bilayer Bi2CBr2; ML-r2SCAN+rVV10 (remark: this method failed a lab check); energy per unit area required to separate the layers 0.243 J/m²
bilayer Cr2SbTe2; ML-r2SCAN+rVV10 (remark: this method failed a lab check); energy per unit area required to separate the layers 0.397 J/m²
bilayer Ca2CuO2I2; ML-r2SCAN+rVV10 (remark: this method failed a lab check); energy per unit area required to separate the layers 0.254 J/m²
bilayer InCoSe3; ML-r2SCAN+rVV10 (remark: this method failed a lab check); energy per unit area required to separate the layers 0.344 J/m²
bilayer TiVS4; ML-r2SCAN+rVV10 (remark: this method failed a lab check); energy per unit area required to separate the layers 0.344 J/m²
bilayer ZrBr2; ML-r2SCAN+rVV10 (remark: this method failed a lab check); energy per unit area required to separate the layers 0.250 J/m²
bilayer CrTe3; ML-r2SCAN+rVV10 (remark: this method failed a lab check); energy per unit area required to separate the layers 0.417 J/m²
bilayer Mg(OH)2(H2O); ML-r2SCAN+rVV10 (remark: this method failed a lab check); energy per unit area required to separate the layers 0.611 J/m²
bilayer AuGeTe; ML-r2SCAN+rVV10 (remark: this method failed a lab check); energy per unit area required to separate the layers 0.371 J/m²
bilayer Pd2TlSe3; ML-r2SCAN+rVV10 (remark: this method failed a lab check); energy per unit area required to separate the layers 0.526 J/m²
bilayer PdTeSe; ML-r2SCAN+rVV10 (remark: this method failed a lab check); energy per unit area required to separate the layers 0.597 J/m²
bilayer SrB2Se6; ML-r2SCAN+rVV10 (remark: this method failed a lab check); energy per unit area required to separate the layers 0.353 J/m²
bilayer SnP2S4; ML-r2SCAN+rVV10 (remark: this method failed a lab check); energy per unit area required to separate the layers 0.246 J/m²
bilayer FeGa2S4; ML-r2SCAN+rVV10 (remark: this method failed a lab check); energy per unit area required to separate the layers 0.263 J/m²
bilayer Pb(OH)2; ML-r2SCAN+rVV10 (remark: this method failed a lab check); energy per unit area required to separate the layers 0.502 J/m²
bilayer NbCoTe2; ML-r2SCAN+rVV10 (remark: this method failed a lab check); energy per unit area required to separate the layers 0.372 J/m²